Estimates for ideal, clean interfaces

1. hexagonal Sr(0001) on tetragonal Zr5Te4(100): ML-estimated r2SCAN+rVV10 ideal work of separation 0.71 J m-2
2. orthorhombic TlI(010) on tetragonal CdSiAs2(110): ML-estimated r2SCAN+rVV10 ideal work of separation 0.29 J m-2
3. MoSi-terminated Mo3Si(001)/CuZn(110) interface: ML-estimated r2SCAN+rVV10 (remark: this method has passed no lab check, and failed one on pairs that react) ideal work of separation 3.18 J m-2
4. triclinic HfZrO4(001) [baddeleyite (001)] on tetragonal KAlF4(001): ML-estimated r2SCAN+rVV10 ideal work of separation 0.29 J m-2